Formula  Functional  Remark  Electron barrier [eV]
P-6m2 LiPd(0001) on Pbca HfO2(011)  ML-r2SCAN+rVV10 with HSE06 band edges  this method failed a lab check  1.49
orthorhombic LiB3O5(210) with a hexagonal Tm(0001) overlayer  ML-r2SCAN+rVV10 with HSE06 band edges  this method failed a lab check; 4f levels left out  2.56
Fm-3m Ac(100) on Fm-3m MgO(100), fit 2  ML-r2SCAN+rVV10 with HSE06 band edges  this method failed a lab check  2.10
cubic GaP(110) with a bcc Cr(100) overlayer  ML-r2SCAN+rVV10 with HSE06 band edges  this method failed a lab check  1.23
I41md TaP(001) on P63mc InN(0001)B, fit 2  ML-r2SCAN+rVV10 with HSE06 band edges  this method failed a lab check  -0.91
monoclinic ZnWO4(010) with a Chevrel-phase Mo3Te4(11-20) overlayer  ML-r2SCAN+rVV10 with HSE06 band edges  this method failed a lab check  1.36
trigonal Ho2O2Se(0001) with a hexagonal LaZn5(0001) overlayer  ML-r2SCAN+rVV10 with HSE06 band edges  this method failed a lab check; 4f levels left out  1.14
Pnnm Pd2B(110) on Fd-3m C(110)  ML-r2SCAN+rVV10 with HSE06 band edges  this method failed a lab check  4.23
cubic CeO2(111) with a L12 ScRh3(110) overlayer  ML-r2SCAN+rVV10 with HSE06 band edges  this method failed a lab check  0.76
cubic Si(111) with an orthorhombic BaPd(111) overlayer  ML-r2SCAN+rVV10 with HSE06 band edges  this method failed a lab check  0.59
Pnma NiSi(001) on P63/mmc MgMoN2(10-14), fit 2  ML-r2SCAN+rVV10 with HSE06 band edges  this method failed a lab check  1.09
P-6m2 WC(11-20) on P42/mnm TiO2(101)  ML-r2SCAN+rVV10 with HSE06 band edges  this method failed a lab check  0.68
trigonal ZrSe2(0001) with a hexagonal WN(0001) overlayer  ML-r2SCAN+rVV10 with HSE06 band edges  this method failed a lab check  0.14
orthorhombic InGaN2(110) [wurtzite (10-10)] with a tetragonal MoO2(100) overlayer  ML-r2SCAN+rVV10 with HSE06 band edges  this method failed a lab check  0.16
triclinic In4Sn3O12(001) with a bcc Mo(100) overlayer  ML-r2SCAN+rVV10 with HSE06 band edges  this method failed a lab check  -0.59
P63/mmc Ti(10-11) on Pmn21 AgCd2GaS4(010)  ML-r2SCAN+rVV10 with HSE06 band edges  this method failed a lab check  0.37